Approximate values from a learned model for materials that may not exist (not calculations)

When the (010) surface of CaGa2O4 (P21/m) is calculated with ML-r²SCAN, the ionisation energy is 5.62 eV.

We ran ML-r²SCAN+U on the (0001) surface of Sr2NiTe3O12 (R-3m) and found that its ionisation energy is 4.84 eV.

We ran ML-r²SCAN+rVV10 on a (20-1)-oriented surface of monoclinic V2Li6O7 (C2/c) and found that its ionisation energy is 2.61 eV.

We ran ML-r²SCAN on a (12-30)-oriented surface of wadeite (ZrK2Si3O9) and found that its ionisation energy is 5.91 eV.

We ran ML-r²SCAN on the (010) surface of CuMgVO4 (Cmcm) and found that its ionisation energy is 5.79 eV.

We ran ML-r²SCAN on a (001)-oriented surface of monoclinic NbHf4BaSiN9 (C2/m) and found that its ionisation energy is 2.53 eV.

We ran ML-r²SCAN on a (100)-oriented surface of orthorhombic HfCaN2 (Pna2_1) and found that its ionisation energy is 3.10 eV.

We ran ML-r²SCAN+rVV10 on the (100) surface of RaAg2SiTe4 (I-42m) and found that its ionisation energy is 4.90 eV.

We ran ML-r²SCAN+rVV10 on a (112)-oriented surface of tetragonal CdMgS2 (P-4m2) and found that its ionisation energy is 6.52 eV.

We ran ML-r²SCAN+rVV10 on a (110)-oriented surface of orthorhombic GaBiSe3 (Ama2) and found that its ionisation energy is 5.93 eV.

When a (100)-oriented surface of orthorhombic GeSeS (Pnma) is calculated with ML-r²SCAN+D4, the ionisation energy is 6.13 eV.

When the (10-14) surface of Cs2NaTaO4 (R-3) is calculated with ML-r²SCAN, the ionisation energy is 4.34 eV.

When a (100)-oriented surface of orthorhombic CdZn2Se2S (Cmc2_1) is calculated with ML-r²SCAN, the ionisation energy is 6.19 eV.

We ran ML-r²SCAN+rVV10 on a (210)-oriented surface of orthorhombic AlLiSi2As4 (Pmn2_1) and found that its ionisation energy is 5.23 eV.

We ran ML-r²SCAN+U+rVV10 on a (110)-oriented surface of tetragonal CrBiGeO6 (P4_2nm) and found that its ionisation energy is 6.88 eV.

When a (221)-oriented surface of orthorhombic InLi3As2 (Cmce) is calculated with ML-r²SCAN, the ionisation energy is 4.05 eV.

When a (11-1)-oriented surface of monoclinic TaAlO4 (P2/c) is calculated with ML-r²SCAN, the ionisation energy is 7.54 eV.

We ran ML-r²SCAN on the (0001) surface of Tm2W3O12 (R-3c) (remark: 4f levels left out) and found that its ionisation energy is 8.75 eV.

We ran ML-r²SCAN on the (211) surface of Na3AsSe3 (P213) and found that its ionisation energy is 4.50 eV.

We ran ML-r²SCAN on a (01-1)-oriented surface of triclinic CuCaLiS2 (P-1) and found that its ionisation energy is 4.13 eV.

We ran ML-r²SCAN+rVV10 on a (010)-oriented surface of monoclinic Zn2CdTeSe2 (Cc) and found that its ionisation energy is 5.77 eV.

We ran ML-r²SCAN on a (111)-oriented surface of cubic CaNa6Br8 (Fm-3m) and found that its ionisation energy is 6.53 eV.

When a (001)-oriented surface of triclinic C15H17ClN2O (P-1) is calculated with ML-r²SCAN+rVV10, the ionisation energy is 5.35 eV.

We ran ML-r²SCAN on a (100)-oriented surface of orthorhombic VHfN3 (Pnma) and found that its ionisation energy is 5.93 eV.

When a (110)-oriented surface of triclinic BiNb2SbTe2O12 (P-1) is calculated with ML-r²SCAN, the ionisation energy is 6.28 eV.

When a (10-2)-oriented surface of monoclinic WKN3 (P2_1/c) is calculated with ML-r²SCAN, the ionisation energy is 3.89 eV.

We ran ML-r²SCAN on a (010)-oriented surface of triclinic CsBiO5W (P-1) and found that its ionisation energy is 5.41 eV.

We ran ML-r²SCAN on a (01-12)-oriented surface of rhombohedral BAlF6 (R-3) and found that its ionisation energy is 10.16 eV.

When the (10-1) surface of Bi5Co3Ge3O18 (P-1) is calculated with ML-r²SCAN, the ionisation energy is 5.57 eV.

When the (101) surface of K3InSb2 (C2/m) is calculated with ML-r²SCAN, the ionisation energy is 2.96 eV.

We ran ML-r²SCAN on a (100)-oriented surface of cubic Hf3N4 (I-43d) and found that its ionisation energy is 3.96 eV.

When a (100)-oriented surface of monoclinic Ba2YC3O9F (P2_1/m) is calculated with ML-r²SCAN, the ionisation energy is 5.93 eV.